formula  space group  method  predicted band-gap energy [eV]
I12H10Br2  No. 15  ML-HSE06 hybrid DFT  2.44
Bi5Rh2O12  C2/m  ML-HSE06 hybrid DFT  0.00
CaMo2O4  No. 62  ML-HSE06 hybrid DFT  2.79
Zr3Co2Ge3  No. 63  ML-HSE06 hybrid DFT  0.00